Surrogate-model predictions for materials that may not exist (not calculations).

We ran ML-r2SCAN with HSE06 band edges on silicon incorporated on the phosphorus sublattice in triclinic MnP<sub>4</sub> [P-1] (remark: further charges may be stable) and found that its trap level E<sub>t</sub> − E<sub>v</sub> (0/-) is 0.15 eV. When triclinic C<sub>34</sub>H<sub>31</sub>NO<sub>2</sub> [P1] is calculated with ML-r2SCAN, quasi-harmonic to first order, the α<sub>V</sub>/3 at 300 K (r2SCAN) is 23.0 ×10⁻⁶ K⁻¹.